# Estimates from a network trained on simulations for possibly hypothetical materials

ordered Sr4Mg0.5Cd0.5Au2O8 (Ima2), O self-interstitial, under the most favorable growth conditions for the defect
functional: ML-r²SCAN with HSE06 band edges
remark: further charges may be stable
formation energy with the Fermi level at midgap: 1.10 eV

zinc monoxide (Fm-3m), interstitial H
functional: an ML model of the study of a defect (r²SCAN, against HSE06's band edges)
remark: further charges may be stable
defect formation energy E_f (E_F at midgap, most favorable chemical potentials): 0.83 eV

B3 magnesium telluride, substitutional Sn on the Te site
functional: an ML model of the study of a defect (r²SCAN+rVV10, against HSE06's band edges)
remark: further charges may be stable
defect formation energy E_f (E_F at midgap, most favorable chemical potentials): 2.45 eV

InCdLiP2 (P-4m2), antisite Cd on the In sublattice, under the most favorable growth conditions for the defect
functional: ML-r²SCAN with HSE06 band edges
remark: further charges may be stable
formation energy with the Fermi level at midgap: 0.15 eV

SnAg2TeSe2 (Cmc21), substitutional As on the Sn site, under the most favorable growth conditions for the defect
functional: ML-r²SCAN+rVV10 with HSE06 band edges
remark: further charges may be stable
formation energy with the Fermi level at midgap: 0.65 eV

BaSi2O5 (C2/c), F on O's site, in the growth that favours it most
functional: ML-r²SCAN with HSE06 band edges
remark: further charges may be stable
formation energy with the Fermi level at midgap: 0.10 eV

Sm2Be2GeO7 (P-421m), Sm vacancy, in the growth that favours it most
functional: ML-r²SCAN with HSE06 band edges
remark: further charges may be stable
formation energy with the Fermi level at midgap: 2.24 eV

Sc4Ba3O9 (R-3m), substitutional Zn on the Sc site, under the most favorable growth conditions for the defect
functional: ML-r²SCAN with HSE06 band edges
remark: further charges may be stable
formation energy with the Fermi level at midgap: -0.14 eV

Mg2TeO (P1), substitutional Bi on the Te site, under the most favorable growth conditions for the defect
functional: ML-r²SCAN+rVV10 with HSE06 band edges
remark: further charges may be stable
formation energy with the Fermi level at midgap: 1.19 eV

Ga4In2S9 (P-4n2), substitutional F on the S site
functional: an ML model of the study of a defect (r²SCAN+rVV10, against HSE06's band edges)
remark: further charges may be stable
defect formation energy E_f (E_F at midgap, most favorable chemical potentials): 0.52 eV

SnBaS3 (Pnma), substitutional Ir on the Sn site, under the most favorable growth conditions for the defect
functional: ML-r²SCAN+rVV10 with HSE06 band edges
remark: further charges may be stable
formation energy with the Fermi level at midgap: 1.04 eV

ordered Mg0.75Zn0.25Se (P-43m), substitutional Ag on the Mg site, under the most favorable growth conditions for the defect
functional: ML-r²SCAN+rVV10 with HSE06 band edges
remark: further charges may be stable
formation energy with the Fermi level at midgap: 0.53 eV

zinc monoselenide (R3m), substitutional Tb on the Zn site, under the most favorable growth conditions for the defect
functional: ML-r²SCAN with HSE06 band edges
remark: further charges may be stable
formation energy with the Fermi level at midgap: 1.03 eV

SnCa3O (R-3m), interstitial Li
functional: an ML model of the study of a defect (r²SCAN, against HSE06's band edges)
remark: further charges may be stable
defect formation energy E_f (E_F at midgap, most favorable chemical potentials): 1.70 eV

RbNaCuP (Pmmn), Mg on Cu's site, in the growth that favours it most
functional: ML-r²SCAN+rVV10 with HSE06 band edges
remark: further charges may be stable
formation energy with the Fermi level at midgap: 1.47 eV

AgCuY3PrCaTe8 (Cmcm), substitutional Sr on the Ag site, under the most favorable growth conditions for the defect
functional: ML-r²SCAN+rVV10 with HSE06 band edges
remark: further charges may be stable
formation energy with the Fermi level at midgap: 2.11 eV

Ga2(HPO3)3 (P63/m), P vacancy, in the growth that favours it most
functional: ML-r²SCAN with HSE06 band edges
remark: further charges may be stable
formation energy with the Fermi level at midgap: 5.69 eV

GaNa2BS4 (I-4), substitutional Si on the B site, under the most favorable growth conditions for the defect
functional: ML-r²SCAN with HSE06 band edges
remark: further charges may be stable
formation energy with the Fermi level at midgap: 1.07 eV

GaTb3O6 (Ia-3), substitutional Sb on the O site, under the most favorable growth conditions for the defect
functional: ML-r²SCAN with HSE06 band edges
remark: further charges may be stable
formation energy with the Fermi level at midgap: 2.99 eV

As2Se2S (C2/m), substitutional Si on the As site, under the most favorable growth conditions for the defect
functional: ML-r²SCAN+rVV10 with HSE06 band edges
remark: further charges may be stable
formation energy with the Fermi level at midgap: 1.15 eV

ordered Mg0.5Zn0.5Se (R3m), substitutional N on the Se site, under the most favorable growth conditions for the defect
functional: ML-r²SCAN+rVV10 with HSE06 band edges
remark: further charges may be stable
formation energy with the Fermi level at midgap: 1.55 eV

PdScSb (F-43m), interstitial H, under the most favorable growth conditions for the defect
functional: ML-r²SCAN with HSE06 band edges
remark: further charges may be stable
formation energy with the Fermi level at midgap: 1.70 eV

barium titanium oxide (P4mm), interstitial H
functional: an ML model of the study of a defect (r²SCAN, against HSE06's band edges)
remark: further charges may be stable
defect formation energy E_f (E_F at midgap, most favorable chemical potentials): 0.48 eV

zirconium disulphide (P-3m1), interstitial H, under the most favorable growth conditions for the defect
functional: ML-r²SCAN+rVV10 with HSE06 band edges
remark: further charges may be stable
formation energy with the Fermi level at midgap: 0.77 eV

In2TeS2 (Cc), Te vacancy defect, under the most favorable growth conditions for the defect
functional: ML-r²SCAN+rVV10 with HSE06 band edges
remark: further charges may be stable
formation energy with the Fermi level at midgap: 1.17 eV

NbS4 (C2/c), substitutional O on the S site, under the most favorable growth conditions for the defect
functional: ML-r²SCAN+rVV10 with HSE06 band edges
remark: further charges may be stable
formation energy with the Fermi level at midgap: 1.47 eV

SnCr2O4 (P-3m1), substitutional Al on the Sn site, under the most favorable growth conditions for the defect
functional: ML-r²SCAN with HSE06 band edges
remark: further charges may be stable
formation energy with the Fermi level at midgap: 2.01 eV

Bi2Se3O10 (C2/c), substitutional Ga on the Bi site
functional: an ML model of the study of a defect (r²SCAN, against HSE06's band edges, with one trapped carrier's self-interaction removed)
remark: further charges may be stable
defect formation energy E_f (E_F at midgap, most favorable chemical potentials): 1.72 eV

HfAl2CaO6 (I41/a), interstitial H, under the most favorable growth conditions for the defect
functional: ML-r²SCAN with HSE06 band edges
remark: further charges may be stable
formation energy with the Fermi level at midgap: 1.35 eV

lutetium disilicate (P41212), interstitial Na
functional: an ML model of the study of a defect (r²SCAN, against HSE06's band edges)
remark: further charges may be stable
defect formation energy E_f (E_F at midgap, most favorable chemical potentials): 1.27 eV

SnHf3O8 (P2), interstitial H, under the most favorable growth conditions for the defect
functional: ML-r²SCAN with HSE06 band edges
remark: further charges may be stable
formation energy with the Fermi level at midgap: 0.37 eV

MgCaSrP2 (Cmc21), interstitial Cu
functional: an ML model of the study of a defect (r²SCAN+rVV10, against HSE06's band edges)
remark: further charges may be stable
defect formation energy E_f (E_F at midgap, most favorable chemical potentials): 0.77 eV